Surrogate-model predictions

{"formula": "HfZrO4", "sg": "Pc", "case": "Mg_Hf-O_Hf pair, an ordered alloy", "xc": "ML-HSE06", "complex binding energy, Mg_Hf(-2) + O_Hf(-5) → Mg_Hf–O_Hf(-7) [eV]": -0.77}
{"formula": "zinc-blende GaP", "sg": "F-43m", "case": "Sc on the Ga site paired with Zn replacing a Ga atom", "xc": "ML-predicted HSE06", "binding energy for E_F pinned at mid-gap [eV]": 0.02}
{"formula": "bixbyite In2O3", "case": "K_In-Si_In complex", "xc": "ML-predicted HSE06", "remark": "shallow levels aren't counted", "+1/0 level relative to the VBM [eV]": 0.82}
{"formula": "4H-SiC", "case": "W_Si-F_i complex", "xc": "ML-HSE06", "binding energy (positive if they attract) (W_Si(0) + F_i(-1) → W_Si–F_i(-1)) [eV]": 0.65}
{"formula": "Si-I", "case": "substitutional Te on the Si sublattice paired with a K_i interstitial", "xc": "ML-predicted HSE06", "remark": "shallow levels aren't counted", "energy of the +2/+1 transition above the valence band top [eV]": 0.39}
{"formula": "zinc-blende ZnSe", "sg": "F-43m", "case": "As_Se substitutional defect and substitutional Cd on the Zn site on neighbouring sites", "xc": "ML-predicted HSE06", "energy gain upon As_Se(+1) + Cd_Zn(0) → As_Se–Cd_Zn(+1) [eV]": 0.27}
{"formula": "wurtzite ZnO", "sg": "P63mc", "case": "Be on the Zn sublattice adjacent to I occupying one O site", "xc": "ML-estimated HSE06", "remark": "shallow levels aren't counted", "+3/+1 thermodynamic level (from VBM) [eV]": 0.18}
{"formula": "quartz-type GeO2", "case": "nearest-neighbour pair of Mg occupying one Ge site and Te occupying one O site", "xc": "estimated HSE06", "remark": "shallow levels aren't counted", "+1/0 ionization level above the VBM [eV]": 2.44}